Surrogate-model predictions

Formula & Space group & Case & Theory & Remark & Result \\
\hline
C & Fd-3m & one Mg atom in place of a host C atom in the first coordination shell of one Ni atom in an interstitial position & surrogate HSE06 & shallow levels aren't counted & transition level for +1/0 relative to the VBM 1.57 eV \\
Si2N2O & Cmc21 & substitutional Lu on the Si site next to Si occupying one O site & surrogate HSE06 & shallow levels aren't counted & 0/-1 ionization level above the VBM 3.14 eV \\